Machine-learning estimates:

ML-r²SCAN run on NaBaSb (space group #129), (001) face finished: IP = 2.6 eV
ML-r²SCAN run on trirubidium arsenate (Rb3AsO4) (space group #15) finished: static relative permittivity = 7
ML-RPBE run on SnGe23 (space group #223), (111) face finished: DFT-RPBE adsorption energy E_ads of C = 3.6 eV
ML-HSE run on Sr2TmNbO6 (space group #225), titanium replacing strontium (Ti_Sr) (remark: further charges may be stable; 4f levels left out) finished: donor level (+1/0) above E_v = 4.0 eV
ML-r2SCAN+rVV10 with HSE06 band edges run on hexagonal Ta3AlC2(0001)/monoclinic Y2GeO5(20-1) (remark: this method failed a lab check) finished: electron barrier height = 1.4 eV
ML-r2SCAN+rVV10 run on Ca3CoN3 (space group #176), (10-10) face finished: IP = 3.1 eV
ML-HSE run on C10H12N4O5S (space group #1) finished: estimated energy gap = 3.8 eV
ML-r2SCAN+rVV10 with HSE06 band edges run on AgMg(110) bonded to Ta2O5(111) (B-type pentoxide structure) finished: electron barrier height = 0.6 eV
ML-HSE06+SOC run on Al0.5625Ga0.4375P/GaAs0.75P0.25 on GaAs(001) (remark: this method failed a lab check) finished: valence-band edge of Al0.5625Ga0.4375P above that of GaAs0.75P0.25 = -0.6 eV
ML-HSE run on C13H13F2IN2 (space group #2) finished: estimated energy gap = 4.1 eV
ML-r²SCAN run on Ac3BO6 (space group #14) finished: shear modulus μ = 45 GPa
ML-r2SCAN+rVV10 run on IrOsSbTeS2 (space group #4), (001) face finished: IP = 5.0 eV
ML-r2SCAN+rVV10 run on K4RaVIn4Se9 (space group Pmma) finished: electron effective mass = 0.4 m0
ML-r2SCAN+rVV10 with HSE06 band edges run on tetragonal CuAu(001)/rhombohedral NaInSe2(10-14) (remark: this method failed a lab check) finished: electron barrier height = 0.0 eV
ML-r²SCAN run on ScB2 on diamond(001) finished: interfacial energy = 3.6 J/m^2
ML-r²SCAN run on LiZnAlTeO6 (space group #33), (010) face finished: IP = 7.2 eV
ML-r²SCAN run on SrSeF6 (space group #225) finished: effective mass of holes = 2.6 m0
ML-r2SCAN with HSE06 band edges run on CaMg2As2 (space group P-3m1), Si on As's site, in the growth that favours it most (remark: further charges may be stable) finished: midgap formation energy = 0.7 eV
ML-r²SCAN run on Ti5C4Se (space group #166) finished: enthalpy of formation = -1.0 eV atom⁻¹
ML-HSE run on K5Rb3CuB6F29 (space group #10) finished: estimated energy gap = 3.8 eV
ML-r2SCAN+rVV10 with HSE06 band edges run on rutile RuO2(100)/chalcopyrite AgGaTe2(110) (remark: this method failed a lab check) finished: electron barrier height = 0.8 eV
ML-r2SCAN+rVV10 run on amorphous (Al2O3)0.75(La2O3)0.16(Ta2O5)0.09 (remark: a learned potential made the glass) finished: volumetric mass density = 4.5 g/cm3
ML-r²SCAN run on ZnO(0001) with a Sm overlayer finished: interfacial energy = -7.1 J/m^2
ML-HSE run on SrCdF4 (space group #36) finished: ε_inf = 2.2
ML-r²SCAN run on MgScZrS4 (space group #74) finished: estimated energy gap = 0.0 eV
ML-r2SCAN with HSE06 band edges run on hexaindium heptasulfide (In6S7) (space group #11), arsenic replacing sulfur (As_S), at the defect's most favorable μ limit (remark: further charges may be stable) finished: midgap formation energy = 0.4 eV
ML-r2SCAN+rVV10 run on lead tungsten oxide (PbWO4) (space group #88), (121) face finished: IP = 7.2 eV
an ML model of a dielectric-dependent hybrid+SOC run on junction between β-In0.5Ga1.5O3 and β-Al0.25Ga1.75O3 on a (010) β-Ga2O3 substrate (remark: this method failed a lab check) finished: conduction-band edge of β-Al0.25Ga1.75O3 above that of β-In0.5Ga1.5O3 = 0.7 eV
ML-r²SCAN run on amorphous (SiO2)0.747(ZrO2)0.2(Al2O3)0.053 (remark: a learned potential made the glass) finished: low-frequency dielectric constant = 5.8
ML-r²SCAN run on Ni2PdPt5 (space group #1) finished: shear modulus μ = 77 GPa
ML-r2SCAN+U run on Rb5LiNiSi2O8 (space group Amm2) finished: estimated energy gap = 2.9 eV
ML-r2SCAN+D3 run on amorphous Ga4Ge35Se61 (remark: a learned potential made the glass) finished: estimated bandgap energy with band tails omitted = 1.6 eV